Approximate values from a learned model (not simulated directly):

According to ML-r2SCAN, an amorphous SiO$_{2}$/HfO$_{2}$ stack with an oxide layer whose cations are 75% niobium and 25% sodium (remark: a learned potential made the glass; this method failed a lab check; the HfO2 is largely crystalline) has a ΔVt of -0.650 V. At the ML-r2SCAN level, cubic Tm$_{2}$Ni$_{21}$B$_{6}$ [Fm$\bar{3}$m] shows a direction-averaged coefficient of linear thermal expansion (CLTE) at 300 K of 10.1 ppm/K. At the ML-r2SCAN level, monoclinic Co$_{3}$GaPb$_{2}$ [Cm] shows a plasma frequency of 3.22 eV. According to ML-r2SCAN, the (011) surface of SrCN2 [Pnnm] (from the bulk band edges) has an ionization potential (IP) of 4.79 eV. According to ML-r2SCAN+rVV10 with HSE06 band edges, Fm-3m Cs2TeCl6(110) on P41212 SiO2(100) has a hole barrier from the film into the substrate of 2.30 eV. At the ML-r2SCAN level, the interface between Pt$_{3}$W and a-Al$_{2}$O$_{3}$, interfacial oxygen 2 nm⁻² (remark: a learned potential made the glass; this method failed a lab check) shows an effective work function (EWF) of 5.19 eV. According to ML-r2SCAN, tetragonal SnAl$_{4}$ [I4$_{1}$/a] has a modulus of rigidity (G) of 19.9 GPa. According to ML-r2SCAN+rVV10, I41/amd Sn(101) on Fm-3m PbS(110) (remark: this method failed a lab check) has an ideal work of separation (W$_{sep}$) of 0.64 J m-2. According to ML-r2SCAN with HSE06 band edges, the interface between Zr$_{2}$Pd and AlGaAs$_{2}$ (110) (remark: this method failed a lab check) has a Φ$_{Bn}$ of 0.70 eV. According to ML-r2SCAN+U, triclinic LaNd$_{3}$Al$_{4}$O$_{12}$ [P$\bar{1}$] (remark: without LO-TO splitting) has a highest phonon wavenumber at q = 0 (without LO–TO splitting) of 762 cm-1. At the ML-r2SCAN with HSE06's shift level, glassy Si–Y–W–O–N (17.5 at.% Si, 13 at.% Y, 7.6 at.% W, 30.9 at.% O and 30.9 at.% N) (remark: a learned potential made the glass; this method failed a lab check) shows an estimated optical band gap (Tauc) of 3.55 eV. According to ML-r2SCAN, glassy Si–Al–Li–Sr–O (21.6 at.% Si, 9.1 at.% Al, 3.8 at.% Li, 3.4 at.% Sr and 62.1 at.% O) (remark: a learned potential made the glass) has a DC dielectric constant of 5.89. At the ML-r2SCAN+rVV10 with HSE06 band edges level, Ca$_{2}$Sn (001) [Pnma] on top of Te (10$\bar{1}$0) [P3$_{1}$21] shows a hole barrier from the film into the substrate of 0.30 eV. At the ML-r2SCAN+rVV10 level, TmOI (001) [P4/nmm] with a Ba$_{2}$ZnBi$_{2}$ (010) [Ibam] overlayer (remark: this method failed a lab check) shows an ideal work of separation (W$_{sep}$) of 0.27 J m-2. At the ML-r2SCAN level, a (321)-oriented surface of cubic WNi$_{12}$Ge$_{3}$ [Im$\bar{3}$m] shows an E$_{surf}$ of 2.11 J m-2. According to ML-r2SCAN, a (112)-oriented surface of monoclinic Sr$_{9}$Y$_{2}$O$_{12}$ [C2/m] has an ionization potential (IP) of 3.84 eV.